Machine-learning estimates, not calculations

Compound; Functional; Interface separation energy [J m-2]
Pt3Ge (112) (I4/mcm)/MoB (001) (I4_1/amd) stack; estimated r2SCAN+rVV10; 3.57
I4/m Ti5Se4(110) on Pmmn TaNi3(100); estimated r2SCAN+rVV10; 2.25
ZnIn2Te4 (100) (I-4)/SiC (100) (F-43m) stack; estimated r2SCAN+rVV10; 2.48
Fm-3m Co2FeGa(100) on Im-3m Ir3Ge7(100); estimated r2SCAN+rVV10; 3.12
Cu (111) (Fm-3m)/BaAg5 (10-10) (P6/mmm) stack; estimated r2SCAN+rVV10; 2.16
ScPt3 (100) (Pm-3m)/TiGe2 (111) (Fddd) stack; estimated r2SCAN+rVV10; 3.4
Y2C3 (100) (I-43d)/Ta (100) (Im-3m) stack; estimated r2SCAN+rVV10; 2.96
ZrSi2 (010) (Cmcm)/Co2MnGe (100) (Fm-3m) stack; estimated r2SCAN+rVV10; 4.59